Surrogate-model predictions for known or invented materials (not calculations):

Task: estimate the ML-r²SCAN+U result for a neutral v_Mg center in monoclinic strontium magnesium cobalt oxide (Sr3MgCoO6) (C2/c) (Mg-rich).
Answer: energy of formation 8.1 eV

Task: estimate the ML-r²SCAN result for the (01-18) rhombohedral La3Ag2AsS4 surface (R-3m).
Answer: surface energy per unit area 0.5 J/m^2

Q: What does ML-r²SCAN give for monoclinic strontium iridium cadmium sulfide (Sr2Ir2Cd2S5) (C2/m)?
A: The electron effective mass m* is 0.6 m0.

Task: estimate the ML-r²SCAN result for TaAlGe (Cmcm).
Answer: orientation-averaged linear expansion coefficient α(300 K) 9 10⁻⁶/K